Estimates for ideal, clean interfaces

surrogate r2SCAN+rVV10 run on RuAl (110) (Pm-3m) on Bi2Te2Se (0001) (R-3m) (remark: this method failed a lab check: work of separation) finished: work of separation = 1.35 J/m²
surrogate r2SCAN+rVV10 run on ZrNi3 (10-10) (P6_3/mmc) on Hf2Ge (211) (I4/mcm) finished: work of separation = 4.24 J/m²
surrogate r2SCAN+rVV10 run on P63/mmc NbSe2(0001) on Pm-3m TiRe(111) finished: work of separation = 2.51 J/m²
surrogate r2SCAN+rVV10 run on Mo5Ge3 (110) (I4/mcm) on Ti3Al (10-10) (P6_3/mmc) finished: work of separation = 4.09 J/m²
surrogate r2SCAN+rVV10 run on Zr3GeO8 (001) (I-42m) on AgTaF6 (001) (P4_2/mcm) finished: work of separation = 0.65 J/m²
surrogate r2SCAN+rVV10 run on I4/mcm TiSb2(112) on Pnna SnWO4(010) (remark: this method failed a lab check: work of separation) finished: work of separation = 0.59 J/m²
surrogate r2SCAN+rVV10 run on Pt3Sn(111) on O-ended PtCoO2(0001) (delafossite structure) (remark: this method has passed no lab check, and failed one on pairs that react) finished: work of separation = 2.72 J/m²
surrogate r2SCAN+rVV10 run on La (100) (Fm-3m) on Pd2Si (11-21) (P-62m) finished: work of separation = 2.82 J/m²
surrogate r2SCAN+rVV10 run on BaTiO3 (100) (P4mm) on BiCuS2 (001) (Pnma) finished: work of separation = 0.63 J/m²
surrogate r2SCAN+rVV10 run on Cu (001)/Mo-ended A15-type Mo3Si (001) stack (remark: this method has passed no lab check, and failed one on pairs that react) finished: work of separation = 3.66 J/m²
surrogate r2SCAN+rVV10 run on Ag3Sn (021) (Pmmn) on ZrB2 (10-11) (P6/mmm) finished: work of separation = 2.08 J/m²
surrogate r2SCAN+rVV10 run on Cu2ZnGeS4 (110) (I-42m) on NaNO3 (10-14) (R-3c) finished: work of separation = 0.19 J/m²
surrogate r2SCAN+rVV10 run on P21/c Pd7Se2(001) on P4/nmm CaHCl(001) (remark: this method failed a lab check: work of separation) finished: work of separation = 0.46 J/m²
surrogate r2SCAN+rVV10 run on RuO2 (110) (P4_2/mnm) on V3S (110) (I-42m) finished: work of separation = 4.17 J/m²
surrogate r2SCAN+rVV10 run on CsBr (110) (Pm-3m) on SrBiO3 (011) (P2_1/c) finished: work of separation = 0.38 J/m²
surrogate r2SCAN+rVV10 run on CuZn(110) on TiSi-ended Ti5Si3(0001) (Mn5Si3 structure) (remark: this method has passed no lab check, and failed one on pairs that react) finished: work of separation = 2.84 J/m²
surrogate r2SCAN+rVV10 run on TiAl (110) (P4/mmm) on MgSiAs2 (110) (I-42d) (remark: this method failed a lab check: work of separation) finished: work of separation = 1.8 J/m²
surrogate r2SCAN+rVV10 run on P6/mmm VB2(10-12) on P4/mmm PdHg(101) finished: work of separation = 2.67 J/m²
surrogate r2SCAN+rVV10 run on Fm-3m Pt(111) on Pm-3m FeNi3(111) finished: work of separation = 4.56 J/m²
surrogate r2SCAN+rVV10 run on Nb2Se3 (10-1) (P2_1/m) on Ti3Se4 (10-10) (P6_3/m) finished: work of separation = 1.6 J/m²
surrogate r2SCAN+rVV10 run on InTe (100) (Fm-3m) on In (101) (I4/mmm) finished: work of separation = 0.69 J/m²
surrogate r2SCAN+rVV10 run on Fm-3m Pt(111) on Fm-3m Cs2ZrCl6(110) (remark: this method failed a lab check: work of separation) finished: work of separation = 0.43 J/m²
surrogate r2SCAN+rVV10 run on SrTiO3 (100) (Pm-3m) on CdCl2 (0001) (R-3m) finished: work of separation = 0.36 J/m²
surrogate r2SCAN+rVV10 run on ScAlO3 (100) (Pnma) on Rb2PbCl6 (110) (Fm-3m) finished: work of separation = 0.42 J/m²
surrogate r2SCAN+rVV10 run on MoB (001) (I4_1/amd) on SnSe (100) (Pnma) (remark: this method failed a lab check: work of separation) finished: work of separation = 1.04 J/m²
surrogate r2SCAN+rVV10 run on Mo2C (111) (Pbcn) on Pb (100) (Fm-3m) finished: work of separation = 2.2 J/m²
surrogate r2SCAN+rVV10 run on LuRh2 (111) (Fd-3m) on RuTe2 (111) (Pa-3) (remark: this method failed a lab check: work of separation) finished: work of separation = 2.86 J/m²
surrogate r2SCAN+rVV10 run on TaS3 (10-1) (P2_1/m) on TiS3 (001) (P2_1/m) (remark: this method failed a lab check: work of separation) finished: work of separation = 0.26 J/m²
surrogate r2SCAN+rVV10 run on W (110)/rock salt-type KCl (110) stack (remark: this method failed a lab check: a work of adhesion's change between two substrates) finished: work of separation = 0.58 J/m²
surrogate r2SCAN+rVV10 run on YCu5 (11-21) (P6/mmm) on Ba2HfS4 (110) (I4/mmm) (remark: this method failed a lab check: work of separation) finished: work of separation = 1.27 J/m²
surrogate r2SCAN+rVV10 run on V3Sn (110) (Pm-3n) on YSi2 (10-10) (P6/mmm) finished: work of separation = 4.97 J/m²
surrogate r2SCAN+rVV10 run on I4/m Nb5Te4(100) on P-43m Cu3VS4(110) (remark: this method failed a lab check: work of separation) finished: work of separation = 0.59 J/m²